Rough figures, taken from calculations and perturbed at random

| formula | space group | system | theory | remark | result |
|---|---|---|---|---|---|
| 2H-MoS2 | P63/mmc | 1NN complex of one C atom in place of a host S atom with a single O atom replacing S | approximate HSE06 | C_S–O_S(-1) has its parts in two layers; at or just beyond a band edge in HSE06 | ε(-1/-2) above the valence band maximum 1.68 eV |
| wurtzite GaN | P63mc | Li substituting for Ga adjacent to substitutional O on the N site | approximate HSE06 | - | +1/0 level relative to the VBM -0.01 eV |